Machine-learning estimates (not simulated directly).

Formula	Functional	Remark	Electron barrier [eV]
hexagonal Ti2AlC (0001)/orthorhombic K2PtS2 (001)	ML-r2SCAN+rVV10 with HSE06 band edges	this method failed a lab check	1.65
hexagonal Ta2AlC (0001)/orthorhombic MgSiN2 (010)	ML-r2SCAN+rVV10 with HSE06 band edges	this method failed a lab check	2.39
cubic ScAl3 (100)/half-Heusler LiAlSi (110)	ML-r2SCAN+rVV10 with HSE06 band edges	this method failed a lab check	0.09
α-Co2Si (001)/orthorhombic Ca2Ga2O5 (110)	ML-r2SCAN+rVV10 with HSE06 band edges	this method failed a lab check	1.54
B2 TbZn (110)/cubic MgAl2O4 (110)	ML-r2SCAN+rVV10 with HSE06 band edges	this method failed a lab check; 4f levels left out	2.57
Fm-3m Al(100) on I-42m Zr3GeO8(001)	ML-r2SCAN+rVV10 with HSE06 band edges	this method failed a lab check	0.97
tetragonal Pt3Ge (112)/orthorhombic CaH2 (100)	ML-r2SCAN+rVV10 with HSE06 band edges	this method failed a lab check	1.96
B2 PrHg (110)/tetragonal BaSe3 (100)	ML-r2SCAN+rVV10 with HSE06 band edges	this method failed a lab check; 4f levels left out	0.71
tetragonal MoSi2 (001)/orthorhombic AlGaN2 (100) [wurtzite (11-20)], coincidence cell 3	ML-r2SCAN+rVV10 with HSE06 band edges	this method failed a lab check	1.46
face-centered cubic Pt (100)/hexagonal BN (0001)	ML-r2SCAN+rVV10 with HSE06 band edges	this method failed a lab check	3.68
α-Ti2Se (010)/monoclinic HfS3 (001)	ML-r2SCAN+rVV10 with HSE06 band edges	this method failed a lab check	0.13
face-centered cubic Pd (100)/B3 BeTe (100)	ML-r2SCAN+rVV10 with HSE06 band edges	this method failed a lab check	2.00
hexagonal MoP (10-10)/tetragonal BaHfN2 (001)	ML-r2SCAN+rVV10 with HSE06 band edges	this method failed a lab check	1.79
orthorhombic CuTe (001)/cubic MgAl2O4 (100)	ML-r2SCAN+rVV10 with HSE06 band edges	this method failed a lab check	3.10
3C-Ag (111)/stannite-type Cu2CdGeTe4 (110)	ML-r2SCAN+rVV10 with HSE06 band edges	this method failed a lab check	0.24
P63/mmc Pt2B(0001) on Fm-3m MgO(100)	ML-r2SCAN+rVV10 with HSE06 band edges	this method failed a lab check	4.07
cubic ZrC (100)/B3 AlSb (100)	ML-r2SCAN+rVV10 with HSE06 band edges	this method failed a lab check	1.34
hexagonal NbN (10-10)/orthorhombic Gd3GaO6 (110)	ML-r2SCAN+rVV10 with HSE06 band edges	this method failed a lab check; 4f levels left out	2.61
rhombohedral HgIn (11-20)/trigonal SrSb2O6 (10-12)	ML-r2SCAN+rVV10 with HSE06 band edges	this method failed a lab check	0.79
bcc Cr (100)/tetragonal PbTiO3 (100)	ML-r2SCAN+rVV10 with HSE06 band edges	this method failed a lab check	0.30
3C-Ag (100)/rhombohedral ZrCl2 (0001)	ML-r2SCAN+rVV10 with HSE06 band edges	this method failed a lab check	0.73
Im-3m K(110) on Pm-3m CaZrO3(100)	ML-r2SCAN+rVV10 with HSE06 band edges	this method failed a lab check	0.58
Im-3m V(100) on Fddd Sc2Te3(001)	ML-r2SCAN+rVV10 with HSE06 band edges	this method failed a lab check	0.15
hexagonal Ti (10-11)/monoclinic MgGeO3 (010)	ML-r2SCAN+rVV10 with HSE06 band edges	this method failed a lab check	0.42
hexagonal Nb2AlC (0001)/cubic C (111)	ML-r2SCAN+rVV10 with HSE06 band edges	this method failed a lab check	4.34
MgCu2-type YPt2 (111)/cubic SrTiO3 (100)	ML-r2SCAN+rVV10 with HSE06 band edges	this method failed a lab check	0.13
orthorhombic CuTe (001)/cubic SiC2N4 (110)	ML-r2SCAN+rVV10 with HSE06 band edges	this method failed a lab check	2.84
Cu3Au-type NbIr3 (110)/cubic CdSe (110)	ML-r2SCAN+rVV10 with HSE06 band edges	this method failed a lab check	-0.18
trigonal TiSe2 (0001)/cubic LiCl (100)	ML-r2SCAN+rVV10 with HSE06 band edges	this method failed a lab check	5.09
tetragonal NbAs (101)/cubic GaN (110)	ML-r2SCAN+rVV10 with HSE06 band edges	this method failed a lab check	0.78
tetragonal Fe2B (101)/tetragonal AgInS2 (110)	ML-r2SCAN+rVV10 with HSE06 band edges	this method failed a lab check	0.06
face-centered cubic Au (111)/tetragonal Ga2AsP (001) [zincblende (100)]	ML-r2SCAN+rVV10 with HSE06 band edges	this method failed a lab check	1.28